At the ML-r²SCAN level, ErH2 on In2AsP(001) shows an interfacial energy γ of -0.4 J m⁻².

At the ML-r²SCAN level, C₂N₃Pr₂Zr₄ [No. 12] shows a formation energy of -1.3 eV atom⁻¹.